The following values are all machine-learning estimates of the named functional's results, rather than calculations or measurements. Some random noise has been added.

For the complex formed when an interstitial vanadium atom joins a cluster of three Bi substituted next to a vacancy in Si (Fd-3m), the ML-estimated HSE06 trap binding energy (last interstitial only, all species neutral, positive if trapped) is 1.55 eV.
The ML-estimated r2SCAN result for the segregation energy (final minus initial energy as the dopant leaves the semiconductor interior for the best interface site) of Pt2Sn3 on Si(110) with a single S interstitial at the interface (remark: an idealized interface) is about -2.9 eV.
Based on ML-estimated r2SCAN, the segregation energy for an interface between amorphous Al0.6Ti0.4O1.7 and Si(001) containing the Cr interstitial (remark: an idealized interface; a learned potential made the glass) is estimated at -0.1 eV.
Method: ML-estimated HSE06; property: total binding energy (neutral cluster relative to all its separate neutral parts, positive if bound); structure: a vacancy decorated with three Sb and one S on adjacent substitutional sites in Si (Fd-3m); value: about 7.61 eV.
Density functional theory with ML-estimated r2SCAN+rVV10 puts the relaxed separation work for the Pt(111)-on-fluorite-type CeO2(111) interface carrying S at an areal density of 10.1 nm^-2 (remark: this method failed a lab check: a work of adhesion's change between two substrates) at 0.5 J/m2.
Density functional theory with ML-estimated r2SCAN puts the work of separation (relaxed separated slabs minus the joined interface, per unit area, with the impurity on its preferred side) for Pb(001) on WSi2(110) (molybdenum disilicide structure) with 9.2e14 atoms/cm² of B between them (remark: not checked against measurements) at 0.7 J/m2.
With ML-estimated HSE06, the binding energy (cost of moving the two defects far apart, all species neutral) for C occupying one Ge site immediately neighbouring a single Sb atom replacing Ge in germanium is about 0.3 eV.
The ML-estimated r2SCAN+rVV10 result for the relaxed film-substrate work of separation of the interface between Au(111) and VC(001) (rock salt structure) containing a sheet density of 8.2e14 O atoms per cm² (remark: this method has passed no lab check, and failed one on pairs that react) is 0.4 J/m².
If ML-estimated r2SCAN+rVV10 is used for W(110) on NbB(010) (CrB structure) with an amount of C equivalent to 1/4 ML trapped beneath the film (remark: this method has passed no lab check, and failed one on pairs that react), the resulting relaxed work of separation (impurity left on the energetically preferred surface) is 4.42 J/m².
For the pair binding energy (neutral charge states, negative if unbound) of substitutional N on the O site and the Bi-on-Ti substitution on neighbouring sites in anatase TiO2, ML-estimated HSE06 yields 2.3 eV.
The ML-estimated HSE06 binding energy (drop in energy from two distant neutral defects to one neutral pair) for F at an interstitial site and the vanadium interstitial side by side in Si is 1.0 eV.
The ML-estimated HSE06 number for the pair binding energy (energy of the isolated neutral defects minus that of the neutral pair) of Zr substituting for Si adjacent to Ni substituting for Si in SiGe, ordered as zinc blende (the real alloy is random) is 1.2 eV.
